Machine-learning estimates, not calculations

{"formula": "α-quartz SiO2", "case": "O vacancy and an interstitial K atom side by side", "xc": "ML-predicted HSE06", "binding energy with the Fermi level at the valence band's top [eV]": -1.18}
{"formula": "HfO2", "sg": "Pca21", "case": "W on Hf's site next to interstitial Fe", "xc": "ML-HSE06", "association energy for W_Hf(+2) + Fe_i(+1) → W_Hf–Fe_i(+3) [eV]": -0.02}
{"formula": "rhombohedral LaAlO3", "case": "In_int in charge state +3", "xc": "ML-r2SCAN", "kinetic barrier to long-range diffusion [eV]": 1.27}
{"formula": "2H-AlN", "case": "vacancy of Al next to interstitial K", "xc": "surrogate HSE06", "binding energy evaluated at the valence band's top [eV]": 0.62}
{"formula": "bixbyite In2O3", "sg": "Ia-3", "case": "silver in place of one indium atom next to a gallium atom occupying an indium site", "xc": "ML-estimated HSE06", "complex binding energy, Ag_In(-1) + Ga_In(0) → Ag_In–Ga_In(-1) [eV]": 0.24}
{"formula": "MgO", "sg": "Fm-3m", "case": "B on Mg's site next to Y on Mg's site", "xc": "ML-estimated HSE06", "remark": "shallow levels aren't counted", "+1/0 ionization level above the VBM [eV]": 5.48}
{"formula": "silicon", "case": "nearest-neighbor pair of a Li atom at an interstitial site and interstitial C", "xc": "ML-predicted HSE06", "remark": "shallow levels aren't counted", "transition level above valence band (0/-1) [eV]": 1.05}
{"formula": "zinc-blende ZnS", "case": "W_Zn-V_Zn pair [+2]", "xc": "ML-predicted r2SCAN", "migration enthalpy [eV]": 2}
{"formula": "wurtzite GaN", "case": "Ge substituting for Ga in the first coordination shell of an interstitial Ga atom", "xc": "ML-HSE06", "remark": "shallow levels aren't counted", "thermodynamic charge transition level (+4/+2) from the valence band [eV]": 1.35}
{"formula": "θ-Al2O3", "case": "Mo interstitial with charge +1", "xc": "estimated r2SCAN", "migration barrier [eV]": 0.72}
{"formula": "Hf0.5Zr0.5O2 in hafnia's polar orthorhombic form, with Hf and Zr in alternate (001) planes", "case": "W on the Zr site beside La substituting for Zr", "xc": "ML-estimated HSE06", "complex binding energy with E_F at the host's own trapped hole's level [eV]": -0.03}
{"formula": "CuAu-I ordered InGaAs2", "sg": "P-4m2", "case": "nearest-neighbour pair of the Nb_In substitutional defect and one Ba atom in place of a host Ga atom, an ordered alloy", "xc": "ML-predicted HSE06", "pair binding energy for a Fermi level at the valence band's top [eV]": 0.29}